Rough figures, taken from calculations and perturbed at random.

Estimated transition level below conduction band (+4/+3) for a C substitutional on La in hexagonal lanthanum(III) oxide (P-3m1, trigonal) (remark: C_La can rearrange into a lower defect; the host may rearrange around C_La(+3)) (approximate hybrid DFT (HSE06)): about 4.46 eV.
The transition level below conduction band (0/-1) that approximate hybrid DFT (HSE06) assigns to a complex of a B substitutional on Ga and a C substitutional on N in wurtzite gallium(III) nitride is 1.87 eV.
For a complex of an Al substitutional on Si and a Hf substitutional on Si in α-quartz silicon dioxide, the transition level below conduction band (0/-1) expected from approximate hybrid DFT (HSE06) is about 6.07 eV.
As for a vacancy of O next to a vacancy of O in Si2N2O (Cmc21), the transition level below conduction band (+2/0) with approximate hybrid DFT (HSE06) comes out at 5.70 eV.
